| Formula | Symmetry | Method | Predicted band gap [eV] |
|---|---|---|---|
| C16H13Br4N | P-1 | ML-DFT-HSE06 | 3.8 |
| Li2Mg6Ge2PbO13 | P-1 | ML-DFT-HSE06 | 3.8 |
| Ta2Sc3RbTe2O16 | P2/c | ML-DFT-HSE06 | 4.6 |
| C21H17AsO | C2/m | ML-DFT-HSE06 | 3.8 |
| Ac2HPO2 | Pbcm | ML-DFT-HSE06 | 2.0 |
| Pu2Li4SrBaTe2O14 | P-1 | ML-DFT-HSE06 | 3.0 |
| CdKCsCl4 | P2_1/m | ML-DFT-HSE06 | 5.2 |
| GeSi11C12 | Pm | ML-DD-r²SCANH with spin-orbit coupling | 3.4 |
| LiTl2U2S6 | Pmmm | ML-DFT-HSE06 | 1.4 |
| La7Y24GaS48 | R-3 | ML-DFT-HSE06 | 2.6 |
| AsO2 | P-1 | ML-evGW0 | 6.1 |
| Nb3SbS6 | Amm2 | ML-DFT-HSE06 | 0.0 |